According to ML-r2SCAN with HSE06 band edges, AlP (001) contacted by ScAu (remark: this method failed a lab check) has an n-type barrier height of 0.3 eV.
At the ML-r2SCAN with HSE06 band edges level, Ge (001) contacted by W (remark: this method failed a lab check) shows an n-type barrier height of 0.6 eV.
According to ML-r2SCAN with HSE06 band edges, NbAu2 on InGaP2(001) (remark: this method failed a lab check) has an n-type barrier height of 0.8 eV.
According to ML-r2SCAN with HSE06 band edges, c-BN (001) contacted by Zr₂Ag (remark: this method failed a lab check) has an n-type barrier height of 3.1 eV.
At the ML-r2SCAN with HSE06 band edges level, GaP (110) contacted by RhPb (remark: this method failed a lab check) shows an n-type barrier height of 1.3 eV.
According to ML-r2SCAN with HSE06 band edges, PtIn2 on GaN(10-10) (remark: this method failed a lab check) has an n-type barrier height of 1.4 eV.
At the ML-r2SCAN with HSE06 band edges level, VNi3 on AlGaN2(000-1) (remark: this method failed a lab check) shows an n-type barrier height of 2.0 eV.
According to ML-r2SCAN with HSE06 band edges, ScB12 on Ge(111) (remark: this method failed a lab check) has an n-type barrier height of 0.5 eV.
According to ML-r2SCAN with HSE06 band edges, MoNi4 on InGaP2(110) (remark: this method failed a lab check) has an n-type barrier height of 0.8 eV.
According to ML-r2SCAN with HSE06 band edges, SiGe (110) contacted by NbSn₂ (remark: this method failed a lab check) has an n-type barrier height of 0.7 eV.
According to ML-r2SCAN with HSE06 band edges, Ge (110) contacted by PdSn₃ (remark: this method failed a lab check) has an n-type barrier height of 0.7 eV.
At the ML-r2SCAN with HSE06 band edges level, Ge (001) contacted by Hf₂Pd (remark: this method failed a lab check) shows an n-type barrier height of 0.4 eV.
According to ML-r2SCAN with HSE06 band edges, TiNi2Ga on Ga2AsSb(001) (remark: this method failed a lab check) has an n-type barrier height of 0.0 eV.
According to ML-r2SCAN with HSE06 band edges, AlGaAs₂ (001) contacted by Ni₂In (remark: this method failed a lab check) has an n-type barrier height of 1.0 eV.
According to ML-r2SCAN with HSE06 band edges, SiGe (110) contacted by Ca₂N (remark: this method failed a lab check) has an n-type barrier height of 0.8 eV.
At the ML-r2SCAN with HSE06 band edges level, β-Ga₂O₃ (010) contacted by VSi₂ (remark: this method failed a lab check) shows an n-type barrier height of 0.3 eV.